Estimated by a model fitted to DFT

3C-silicon carbide, interstitial Sn diffusion, q=+1 by ML-r2SCAN => migration barrier 2.98 eV